Compound	Space group	System	Functional	Remark	Result
P3121 GeO2(10-10) on I41/a CaWO4(112)	-	-	ML-r2SCAN+rVV10 with HSE06 band edges	-	hole barrier from GeO$_{2}$ into CaWO$_{4}$ -0.59 eV
amorphous Co61Ta26B13	-	-	ML-DFT (r2SCAN)	a learned potential made the glass	formation energy per atom -0.03 eV per atom
Ni(ClO$_{4}$)$_{2}$	Pa$\bar{3}$, cubic	at 300 K	ML-r2SCAN+U	-	lattice thermal conductivity without isotope scattering 1.57 W m⁻¹ K⁻¹
YInO$_{3}$/Y$_{0.5}$Bi$_{0.5}$Ga$_{0.75}$Lu$_{0.25}$O$_{3}$ interface grown on KNbO$_{3}$(001)	-	-	an ML model of a dielectric-dependent hybrid + SOC	this method failed a lab check	hole barrier from YInO$_{3}$ into Y$_{0.5}$Bi$_{0.5}$Ga$_{0.75}$Lu$_{0.25}$O$_{3}$ -0.78 eV
amorphous tin gallium zinc indium oxide (Sn$_{0.79}$Ga$_{0.13}$Zn$_{0.06}$In$_{0.02}$O$_{1.865}$)	-	-	ML-r2SCAN+rVV10	a learned potential made the glass	modulus of elasticity in tension 128 GPa
HfTiP$_{3}$W$_{5}$O$_{24}$	I$\bar{4}$, tetragonal	-	ML-r2SCAN+U	-	electron effective mass 3.5 m_e
CoGa$_{3}$/Si(110), with Al segregated at the interface	-	-	ML-DFT (r2SCAN)	-	specific interfacial energy 0.75 J m⁻²
KTl3AgH8Br13	I222	-	ML-r2SCAN+rVV10	-	electron effective mass 1.06 m_e
TiSi$_{2}$(001) (C54 structure)–Ca(111) interface	-	-	ML-r2SCAN+rVV10	this method failed a lab check	ideal work of separation (W$_{sep}$) 1.91 J m⁻²
KPuF$_{5}$ (potassium plutonium fluoride)	P$\bar{1}$, triclinic	-	ML-DFT (r2SCAN)	-	effective mass of holes 24.0 m_e
β-(Al$_{x}$Ga$_{1-x}$)$_{2}$O$_{3}$ (x = 0.375)/β-Al$_{x}$In$_{1-x}$GaO$_{3}$ (x = 0.5) interface grown on β-Al$_{0.5}$Ga$_{1.5}$O$_{3}$(010)	-	-	an ML model of a dielectric-dependent hybrid + SOC	this method failed a lab check	hole barrier from β-Al$_{0.75}$Ga$_{1.25}$O$_{3}$ into β-Al$_{0.5}$In$_{0.5}$GaO$_{3}$ -0.24 eV
La$_{4}$Np$_{4}$Tl$_{3}$AgSe$_{12}$	Ama2, orthorhombic	neutral selenium-site vacancy (V$_\text{Se}$), Se-rich	ML-r2SCAN+rVV10	-	defect formation energy 3.78 eV